{"formula": "cubic CrCu13Ge3S16", "sg": "P-43n", "xc": "ML-DFT-r2SCAN", "plasma energy [eV]": 1.17}